Rough figures, taken from calculations and perturbed at random.

What does approximate DFT (r2SCAN) give for the migration barrier for 3D diffusion of B interstitial migration in cubic aluminum arsenide (F-43m, no. 216, zinc-blende, q = -1)? 0.47 eV.
The migration barrier for 3D diffusion obtained with approximate DFT (r2SCAN) for O interstitial migration in cubic cadmium telluride (F-43m, no. 216, zinc-blende, q = 0) is 1.19 eV.
Approximate DFT (r2SCAN) predicts the migration barrier for 3D diffusion for H interstitial migration in cubic zirconium mononitride (Fm-3m, no. 225, rock-salt) to be about 0.9 eV.
At the approximate DFT (r2SCAN) level, the migration barrier for 3D diffusion for P migration by the interstitial mechanism in Al2O3 (R-3c, corundum, charge +5) (remark: r2SCAN's barrier changed by +0.91 eV from the smaller supercell to the larger, so it may not be converged in the cell's size) is about 3.7 eV.
We consider the Cl–vacancy pair moving on the O sublattice in tetragonal stannous oxide (P4/nmm, no. 129, tetragonal, q = +3) (remark: The lowest form's or the saddle's largest moves, in the smaller cell and then in HSE06, add up to over 0.8 Å, so HSE06's value is less sure), for which the approximate hybrid DFT (HSE06) ΔEm for migration in the (0 0 1) plane is 0.47 eV.
If approximate DFT (r2SCAN) is used for In migration by the interstitial mechanism in HfSiO4 (I41/amd, zircon-type, charge +3), the resulting migration barrier Em in the [0 0 1] direction is 0.27 eV.
We report the approximate DFT (r2SCAN) migration barrier Em in the [0 0 1] direction for Au interstitial migration in trigonal silicon dioxide (P3_221, no. 154, α-quartz, q = -1) as about 0.01 eV.
The value we adopt for the approximate DFT (r2SCAN) ΔEm for migration in the (0 0 1) plane of Br interstitial migration in hexagonal boron nitride (P6_3/mmc, no. 194, hexagonal, q = +1) is about 0.22 eV.
Result for the Cl–vacancy pair moving on the Se sublattice in hexagonal tungsten diselenide (P6_3/mmc, no. 194, bulk 2H, q = +1), approximate DFT (r2SCAN) level, ΔEm for migration in the (0 0 1) plane: about 3.41 eV.
Approximate DFT (r2SCAN) | C interstitial migration in cubic gold (Fm-3m, no. 225, fcc) | migration barrier for 3D diffusion | 0.20 eV
The migration barrier for 3D diffusion obtained with approximate hybrid DFT (HSE06) for the Sn–vacancy pair moving on the In sublattice in cubic indium(III) phosphide (F-43m, no. 216, zinc-blende, q = -2) is about 2.26 eV.
As for B interstitial migration in cubic germanium (Fd-3m, no. 227, diamond-cubic, q = +1), the migration barrier for 3D diffusion with approximate DFT (r2SCAN) comes out at about 0.84 eV.
If you need the migration barrier for 3D diffusion for Si interstitial migration in cubic gallium(III) phosphide (F-43m, no. 216, zinc-blende, q = 0), approximate hybrid DFT (HSE06) gives 0.57 eV.
If you need the migration barrier for 3D diffusion for La migration by the interstitial mechanism in AlAs (F-43m, zinc-blende, charge +3) (remark: In r2SCAN a form with the displaced host atom further from the guest, or the host further rearranged, lies up to 0.2 eV below the lowest compact form), approximate hybrid DFT (HSE06) gives about 0.3 eV.
With approximate DFT (r2SCAN), the migration barrier for 3D diffusion for As interstitial migration in tetragonal strontium titanium oxide (I4/mcm, no. 140, tetragonal, q = +5) is 1.8 eV.
